Estimates for ideal, clean interfaces

Task: estimate the ML-r2SCAN+rVV10 result for V(110) on NiSi(011) (MnP structure) (remark: this method has passed no lab check, and failed one on pairs that react).
Answer: work of separation 4.41 J/m²

Q: What does ML-r2SCAN+rVV10 give for body-centered tetragonal In (101) grown on C40 TaGe2 (10-10)?
A: The work of separation is 1.85 J/m².

Q: What does ML-r2SCAN+rVV10 give for tetragonal Nb21S8 (100) grown on trigonal BaMg2Bi2 (0001) (remark: this method failed a lab check: work of separation)?
A: The work of separation is 1.55 J/m².

Task: estimate the ML-r2SCAN+rVV10 result for hexagonal MgB2 (10-11) grown on half-Heusler DyNiSb (100) (remark: this method failed a lab check: work of separation).
Answer: work of separation 2.27 J/m²